Estimates for ideal, clean interfaces

{"formula": "Pnma strontium zirconate (010)/Pa-3 ruthenium diselenide (100)", "xc": "ML-predicted r2SCAN+rVV10", "work of separation per unit area [J/m2]": 0.77}
{"formula": "vanadium(110)/scandium nitride (001) stack", "xc": "ML-predicted r2SCAN+rVV10", "remark": "this method failed its lab check", "interface separation energy [J/m2]": 2.46}
{"formula": "P-3m1 Ni2In3(01-11)/F-43m ErNiSb(110)", "xc": "ML-predicted r2SCAN+rVV10", "remark": "this method failed a lab check: work of separation", "work of separation per unit area [J/m2]": 1.83}
{"formula": "I41md NbAs(001) on Pm-3m HoRh(110)", "xc": "ML-predicted r2SCAN+rVV10", "work of separation per unit area [J/m2]": 3.45}
{"formula": "Pm-3m LaMg(100) on P63/mcm Hf5Ge3(0001)", "xc": "ML-predicted r2SCAN+rVV10", "work of separation per unit area [J/m2]": 2.33}
{"formula": "Pm-3n Mo3Ge(100) on P63/mmc CaIn2P2(0001)", "xc": "ML-predicted r2SCAN+rVV10", "remark": "this method failed a lab check: work of separation", "work of separation per unit area [J/m2]": 2.73}
{"formula": "Fm-3m KI(100) on P3121 GeO2(10-11)", "xc": "ML-predicted r2SCAN+rVV10", "work of separation per unit area [J/m2]": 0.44}
{"formula": "P63/mcm Hf5Si3(10-11) on Pmn21 WTe2(001)", "xc": "ML-predicted r2SCAN+rVV10", "work of separation per unit area [J/m2]": 1.26}